Machine-learning estimates (not simulated directly):

When Sc3IrC3 (scandium iridium carbide) in Pmma is calculated with ML-r2SCAN+rVV10, the imaginary dielectric function ε_2 (interband only) at 2 eV is 10.9. We ran ML-DFT-r2SCAN on HfMg3 in Fm-3m and found that its imaginary dielectric function ε_2 (interband only) at 2 eV is 21.4. When La2Ni3AgSi4 (lanthanum nickel silver silicide) in P-4m2 is calculated with ML-DFT-r2SCAN, the imaginary dielectric function ε_2 (interband only) at 2 eV is 13.2. When Co3Pt in P63/mmc is calculated with ML-DFT-r2SCAN, the imaginary dielectric function ε_2 (interband only) at 2 eV is 39.7.